Machine-learning estimates for real and hypothetical materials (not first-principles results):

We ran ML-DFT-r2SCAN on CaCuSi3 (I4mm) and found that its interband ε2 (5 eV) is 7.87.
We ran ML-DFT-r2SCAN on PdNi2Si (P63/mmc) and found that its interband ε2 (5 eV) is 7.08.
When La2IrAgAu (P4/nmm) is calculated with ML-DFT-r2SCAN, the interband ε2 (5 eV) is 7.10.
When Ti2AgPtZn2Al2 (P-4m2) is calculated with ML-DFT-r2SCAN, the interband ε2 (5 eV) is 12.9.
When CaLuAgZn (P4mm) is calculated with ML-DFT-r2SCAN, the interband ε2 (5 eV) is 4.54.
When BaZr6Mn7Si4Ru (P4/mmm) is calculated with ML-DFT-r2SCAN, the interband ε2 (5 eV) is 8.8.
When MgAu3 (I4/mmm) is calculated with ML-DFT-r2SCAN, the interband ε2 (5 eV) is 4.28.
When Pd4Co3Al2 (P-3m1) is calculated with ML-DFT-r2SCAN, the interband ε2 (5 eV) is 6.09.
We ran ML-DFT-r2SCAN on SrAg3Al (P-31c) and found that its interband ε2 (5 eV) is 3.65.
When NbZn7 (Im-3m) is calculated with ML-DFT-r2SCAN, the interband ε2 (5 eV) is 8.6.
We ran ML-DFT-r2SCAN on La2SmZn20I (P-42m) and found that its interband ε2 (5 eV) is 5.53.
When Zn12In18As5Se8N12 (R-3m) is calculated with ML-DFT-r2SCAN, the interband ε2 (5 eV) is 9.9.